AlAgTeS (space group I2_12_12_1) | ML-HSE | estimated energy gap 2.1 eV
HgSr2H6 (space group Fm-3m) | ML-HSE | estimated energy gap 1.8 eV
Li2InTe3 (space group Fdd2) | ML-HSE | estimated energy gap 0.8 eV
CoSiSnTe3 (space group Pnma) | ML-HSE | estimated energy gap 0.4 eV
MoWTeSeS2 (space group P3m1) | ML-HSE | estimated energy gap 0.1 eV
Cd2BeSeS2 (space group P4/mbm) | ML-HSE | estimated energy gap 2.4 eV
Cd2Sm2AsPO2 (space group P4mm) | ML-HSE (remark: 4f levels left out) | estimated energy gap 1.8 eV
Si7H7Cl2CoAs7 (space group P-1) | ML-HSE | estimated energy gap 2.2 eV
MnHf3Sn2P6O24 (space group R3) | ML-HSE | estimated energy gap 5.0 eV
Sr3SbP (space group Pnma) | ML-HSE | estimated energy gap 1.6 eV
ReB26N27 (space group Cm) | ML-GW (G0W0 from r²SCAN) | estimated energy gap 2.7 eV
Sr2AlGeP (space group P21/m) | ML-HSE | estimated energy gap 0.6 eV
BeZn2N2 (space group P6_3/mmc) | ML-HSE | estimated energy gap 1.3 eV
Cd2AsO4F (space group C2/c) | ML-HSE | estimated energy gap 3.6 eV
Cr4Se5S (space group Cm) | ML-HSE | estimated energy gap 0.4 eV
KAsF6 (space group Fm-3m) | ML-HSE | estimated energy gap 8.3 eV
GaCuP2RhO8 (space group P2_1) | ML-HSE | estimated energy gap 2.1 eV
In4GeSe4 (space group I-4) | ML-HSEsol | estimated energy gap 1.4 eV
ZrRb3F7 (space group I2_12_12_1) | ML-HSE | estimated energy gap 8.1 eV
ZrCs2B12H14S3O7 (space group P2_1) | ML-HSE | estimated energy gap 3.6 eV
BaSrCo2Cu2I8 (space group P21) | ML-HSE | estimated energy gap 2.7 eV
VAsO2 (space group P3) | ML-DD-r²SCANH with spin-orbit coupling | estimated energy gap 0.6 eV
NiSr4O5 (space group P4/m) | ML-HSE | estimated energy gap 3.6 eV
Hg3Cd4O6(OH)Cl (space group C2/m) | ML-HSE | estimated energy gap 2.0 eV
VAlO3 (space group R-3) | ML-HSE | estimated energy gap 2.6 eV
BaIrSbO6 (space group P312) | ML-HSE | estimated energy gap 1.7 eV
AgIn4Zn2Mn3La3Se13 (space group P-1) | ML-HSE | estimated energy gap 1.3 eV
PaCd2LaO6 (space group R3) | ML-HSE | estimated energy gap 4.1 eV
Pb2SiS (space group R-3m) | ML-HSE | estimated energy gap 0.0 eV
AlNi7S16 (space group R-3) | ML-HSE | estimated energy gap 0.0 eV
TlSbAs2O8 (space group P-3) | ML-HSE | estimated energy gap 4.0 eV
CuRb3Br5 (space group Ibam) | ML-HSE | estimated energy gap 1.5 eV